Approximate values from a learned model for real and hypothetical materials:

1. CuFeSiS₄ (I-4): ML-r2SCAN mean lattice thermal conductivity with one isotope of each element at 300 K by the Boltzmann equation in r2SCAN 8.7 W/(m K)
2. GdBS₃ (Pna2₁), evaluated at temperature T = 300 K: ML-r2SCAN isotopically pure lattice thermal conductivity 1.85 W/(m K)
3. K₃BP₂ (C2/c), evaluated at temperature T = 300 K: ML-r2SCAN+rVV10 isotopically pure lattice thermal conductivity 0.97 W/(m K)
4. Sc₂MgAlBO₇ (P2₁): ML-r2SCAN mean lattice thermal conductivity with one isotope of each element at 300 K by the Boltzmann equation in r2SCAN 7.7 W/(m K)
5. Sr₂PdHfO₆ (Fm-3m): ML-r2SCAN mean lattice thermal conductivity with one isotope of each element at 300 K by the Boltzmann equation in r2SCAN 5.3 W/(m K)
6. GaAlP2 (R3m), at 300 K: ML-r2SCAN isotopically pure lattice thermal conductivity 59 W/(m K)
7. ZnPdO₃ (R3c), evaluated at temperature T = 300 K: ML-r2SCAN isotopically pure lattice thermal conductivity 14.4 W/(m K)
8. CaIn₄As₄Se (R3m), evaluated at temperature T = 300 K: ML-r2SCAN+rVV10 isotopically pure lattice thermal conductivity 7.4 W/(m K)
9. C₁₁H₁₅NO₃ (P-1): ML-r2SCAN mean lattice thermal conductivity with one isotope of each element at 300 K by the Boltzmann equation in r2SCAN 1.53 W/(m K)
10. BaY₂SnSe₆ (Pnnm), evaluated at temperature T = 300 K: ML-r2SCAN isotopically pure lattice thermal conductivity 1.17 W/(m K)
11. LiGa₃As₂Se₂ (P-4m2): ML-r2SCAN mean lattice thermal conductivity with one isotope of each element at 300 K by the Boltzmann equation in r2SCAN 17.7 W/(m K)
12. GdSc₃O₆ (Ia-3), evaluated at temperature T = 300 K: ML-r2SCAN isotopically pure lattice thermal conductivity 7.3 W/(m K)
13. CuBeGaS3 (Cm): ML-r2SCAN+rVV10 mean lattice thermal conductivity with one isotope of each element at 300 K by the Boltzmann equation in r2SCAN 14.3 W/(m K)
14. K₂Y₂Zn₂P₂O₉ (C2/c), evaluated at temperature T = 300 K: ML-r2SCAN isotopically pure lattice thermal conductivity 1.52 W/(m K)
15. Sr₂ZnSbN (P2₁/m), evaluated at temperature T = 300 K: ML-r2SCAN+rVV10 isotopically pure lattice thermal conductivity 3.3 W/(m K)
16. La₉Al₅S₂₁ (R3): ML-r2SCAN mean lattice thermal conductivity with one isotope of each element at 300 K by the Boltzmann equation in r2SCAN 0.90 W/(m K)
17. Mg₂PbS₄ (I-42m), evaluated at temperature T = 300 K: ML-r2SCAN isotopically pure lattice thermal conductivity 5.2 W/(m K)
18. Bi₂TeS₅ (Pmmn): ML-r2SCAN+rVV10 mean lattice thermal conductivity with one isotope of each element at 300 K by the Boltzmann equation in r2SCAN 1.27 W/(m K)
19. RaTe (P6₃/mmc), evaluated at temperature T = 300 K: ML-r2SCAN+rVV10 isotopically pure lattice thermal conductivity 2.31 W/(m K)
20. AgCs₄O₄Br (P4/n), evaluated at temperature T = 300 K: ML-r2SCAN+rVV10 isotopically pure lattice thermal conductivity 0.65 W/(m K)
21. Li₂LaNpTe₄ (P2/m), temperature: 300: ML-r2SCAN+rVV10 mean lattice thermal conductivity with one isotope of each element at 300 K by the Boltzmann equation in r2SCAN 1.62 W/(m K)
22. Sc₆Al₂SnSe₁₄ (Cmc2₁), temperature: 300: ML-r2SCAN mean lattice thermal conductivity with one isotope of each element at 300 K by the Boltzmann equation in r2SCAN 1.71 W/(m K)
23. Ag2P2O7 (C2/c), at 300 K: ML-r2SCAN+U isotopically pure lattice thermal conductivity 2.53 W/(m K)
24. CaNi₆ZnO₈ (P2/c), evaluated at temperature T = 300 K: ML-r2SCAN isotopically pure lattice thermal conductivity 10.2 W/(m K)
25. Sr₂MnAs₂ (Ibam): ML-r2SCAN+rVV10 mean lattice thermal conductivity with one isotope of each element at 300 K by the Boltzmann equation in r2SCAN 2.84 W/(m K)
26. CsRbBa₆Sn₁₀Sb₂O₃₂ (R3), temperature: 300: ML-r2SCAN mean lattice thermal conductivity with one isotope of each element at 300 K by the Boltzmann equation in r2SCAN 4.1 W/(m K)
27. LiAlSe2 (Pna21), temperature: 300: ML-r2SCAN mean lattice thermal conductivity with one isotope of each element at 300 K by the Boltzmann equation in r2SCAN 9.7 W/(m K)
28. NaAgZn₂As₂S₆ (I222), temperature: 300: ML-r2SCAN mean lattice thermal conductivity with one isotope of each element at 300 K by the Boltzmann equation in r2SCAN 0.64 W/(m K)
29. Cs₂AlIrCl₈ (Pm-3m), evaluated at temperature T = 300 K: ML-r2SCAN+rVV10 isotopically pure lattice thermal conductivity 0.92 W/(m K)
30. Cs₄KRbBi₂F₁₂ (I4₁/a): ML-r2SCAN+rVV10 mean lattice thermal conductivity with one isotope of each element at 300 K by the Boltzmann equation in r2SCAN 0.54 W/(m K)
31. ZnSnAsP (I2₁2₁2₁), evaluated at temperature T = 300 K: ML-r2SCAN isotopically pure lattice thermal conductivity 24.2 W/(m K)
32. CsCa₄Ag₃As₄ (R3m): ML-r2SCAN mean lattice thermal conductivity with one isotope of each element at 300 K by the Boltzmann equation in r2SCAN 1.11 W/(m K)